Predictions of a model fitted to DFT for real and hypothetical materials:

We ran ML-r2SCAN+rVV10 shifted to the HSE06 gap on Tl3Ga6AgTe2S9 [P21/c] and found that its α at 589 nm (direct transitions only) is 0 per μm.

When C5H11KO8S [P21] is calculated with ML-r2SCAN shifted to the HSE06 gap, the α at 589 nm (direct transitions only) is 0 per μm.